# Machine-learning estimates for known or invented materials

an ML model of a dielectric-dependent hybrid + SOC run on β-Al₀.₂₅In₀.₂₅Ga₁.₅O₃/β-Al₁.₅In₀.₂₅Ga₀.₂₅O₃ heterojunction, coherently strained to (010)-oriented β-Al₀.₅Ga₁.₅O₃ (remark: this method failed a lab check) finished: hole barrier from the first layer into the second = 0.2 eV